Neural-network predictions.

[ML-r2SCAN] monoclinic barium platinum vanadium oxide BaPtV2O8 in C2/m: G = 29 GPa
[ML-r2SCAN] monoclinic Cu3SiO3 in P21: G = 24 GPa
[ML-r2SCAN+rVV10] monoclinic Nd2In2Te3C2 in Cc: G = 23 GPa
[ML-r2SCAN] RhPtAl3 in P3m1: G = 77 GPa